Every entry in this file is a machine-learned estimate of what the listed functional would return, not a calculated or measured result. Some random noise has been added.

What does ML-HSE06 give for the pair dissociation energy (energy needed to split the neutral pair into isolated neutral defects) of a complex of a single Hf atom replacing Si and a single Ca atom replacing Ge at nearest-neighbour separation in SiGe, ordered as zinc blende (the real alloy is random)? 2.21 eV.
Property: defect-pair binding energy (all species neutral, positive for attraction); system: the nearest-neighbour configuration of Ni occupying one Si site and substitutional Ti on the Si site in Si; ML-HSE06 value: 1.5 eV.
In the case of the complex formed when the Ag_i defect joins the vacancy-dopant cluster Se4V in Si (Fd-3m), the neutral-interstitial binding energy from ML-HSE06 is 1.8 eV.
The value we adopt for the ML-HSE06 pairing energy (isolated neutral defects minus neutral pair, positive if bound) of a complex of Ni substituting for Ge and the Cr_Ge substitutional defect at nearest-neighbour separation in SiGe, ordered as zinc blende (the real alloy is random) is about 0.4 eV.
In the case of the 1NN complex of Co occupying one Si site with the P_Si substitutional defect in Si (remark: all defects neutral), the defect-defect binding energy from ML-HSE06 is 2.0 eV.
In the case of SiGe, ordered as zinc blende (the real alloy is random) with Zr substituting for Si sitting right next to Re occupying one Ge site (remark: all defects neutral), the defect-defect binding energy from ML-HSE06 is 1.33 eV.
The ML-HSE06 value of the interstitial-to-cluster binding energy for the Pd interstitial trapped by the dopant-decorated vacancy Te3V in silicon (remark: all defects neutral) is 1.4 eV.
Evaluating the neutral complex binding energy for S substituting for Ge and substitutional Sr on the Si site on neighbouring sites in SiGe (F-43m) with ML-HSE06 gives about 2.72 eV.
The ML-HSE06 value of the pair binding strength (energy by which the neutral pair lies below its separate neutral constituents) for C substituting for Ge paired with substitutional O at nearest-neighbour distance in germanium is 0.1 eV.
The predicted pair binding energy (neutral charge states, negative if unbound) for C occupying one Si site directly beside one Ga atom in place of a host Si atom in SiGe, using ML-HSE06, is 0.0 eV.
Question: For one S atom in an interstitial position next to H at a site normally held by Ge in SiGe, what is the defect binding energy (pair and separate parts all uncharged, positive means bound) in ML-HSE06? Answer: about 3.33 eV.
We consider an extra H atom between lattice sites bound to the vacancy-dopant cluster SiV in germanium, for which the ML-HSE06 interstitial detachment energy (cost of moving the added interstitial far from the cluster, all species neutral) is about 2.67 eV.
The ML-HSE06 prediction for the defect binding energy (pair and separate parts all uncharged, positive means bound) of the O_i defect in the first coordination shell of one B atom in place of a host Si atom in SiGe, ordered as zinc blende (the real alloy is random) is 0.3 eV.
ML-HSE06 puts the binding energy (drop in energy from two distant neutral defects to one neutral pair) for a substitutional Sn atom directly beside one Na atom in an interstitial position in germanium at 0.34 eV.
